Surrogate-model predictions

crystal	space group	system	theory	migration barrier [eV]
HfO2	P21/c	vanadium migration by the interstitial mechanism, monoclinic, charge +5	ML-predicted DFT (r2SCAN)	2.15
zincblende zinc telluride	F-43m	diffusion of Zn-site Ti via Zn vacancies, q = -3	estimated DFT (r2SCAN)	1.36